Estimates for ideal, clean interfaces

surrogate r2SCAN+rVV10 gives P21/m HfS3(001) on I4/mmm Sr3Ti2O7(001) a work of separation (WoS) of 0.39 J/m^2.
surrogate r2SCAN+rVV10 gives Pm-3m CoAl(110) on Fm-3m InTe(100) a work of separation (WoS) of 1.45 J/m^2.
surrogate r2SCAN+rVV10 predicts that Ta(110) (Im$\bar{3}$m) covered by LaCuO$_{3}$(10$\bar{1}$4) (R$\bar{3}$c) has a work of separation (WoS) of 5.89 J/m^2.
surrogate r2SCAN+rVV10 predicts that the Al$_{3}$Sc(111)–MgB$_{2}$(10$\bar{1}$1) interface (remark: this method has passed no lab check, and failed one on pairs that react) has an interfacial cleavage energy of 2.5 J/m^2.
surrogate r2SCAN+rVV10 predicts that KLaTe$_{2}$(10$\bar{1}$1) (R$\bar{3}$m) covered by NiTiO$_{3}$(0001) (R$\bar{3}$) has a work of separation (WoS) of 0.84 J/m^2.
surrogate r2SCAN+rVV10 predicts that Fm-3m KI(110) on F-43m ZnSe(110) has a work of separation (WoS) of 0.26 J/m^2.
surrogate r2SCAN+rVV10 predicts that P6/mmm TiB2(0001) on Pm-3m Ba3SnO(110) has a work of separation (WoS) of 1.6 J/m^2.
surrogate r2SCAN+rVV10 gives FeAl$_{6}$(001) (Cmcm) covered by Cr$_{2}$AlC(0001) (P6$_{3}$/mmc) a work of separation (WoS) of 4.58 J/m^2.
surrogate r2SCAN+rVV10 gives Fm-3m Pt(100) on Cmcm SnSe(010) (remark: this method failed a lab check: work of separation) a work of separation (WoS) of 2.07 J/m^2.
surrogate r2SCAN+rVV10 gives Zr$_{3}$GeO$_{8}$(001) (I$\bar{4}$2m) covered by SiO$_{2}$(001) (I$\bar{4}$2d) a work of separation (WoS) of 2.72 J/m^2.
surrogate r2SCAN+rVV10 predicts that MoO$_{2}$(100) (P2$_{1}$/c) covered by Zr$_{3}$Al$_{3}$C$_{5}$(0001) (P6$_{3}$/mmc) has a work of separation (WoS) of 2.78 J/m^2.
surrogate r2SCAN+rVV10 predicts that HfS$_{2}$(0001) (P$\bar{3}$m1) covered by MoB$_{2}$(01$\bar{1}$2) (R$\bar{3}$m) (remark: this method failed a lab check: work of separation) has a work of separation (WoS) of 1.16 J/m^2.
surrogate r2SCAN+rVV10 predicts that Nb$_{4}$AlC$_{3}$(0001) (P6$_{3}$/mmc) covered by Cu(100) (Fm$\bar{3}$m) has a work of separation (WoS) of 3.97 J/m^2.
surrogate r2SCAN+rVV10 predicts that TiIr$_{3}$(110) (Pm$\bar{3}$m) covered by W(111) (Im$\bar{3}$m) has a work of separation (WoS) of 6.58 J/m^2.
surrogate r2SCAN+rVV10 predicts that P63/mmc Sr(10-11) on Pbam Ti9Se2(010) has a work of separation (WoS) of 1.4 J/m^2.
surrogate r2SCAN+rVV10 predicts that ScAl$_{3}$C$_{3}$(0001) (P6$_{3}$/mmc) covered by Ag$_{2}$SeO$_{4}$(001) (Fddd) has a work of separation (WoS) of 2.52 J/m^2.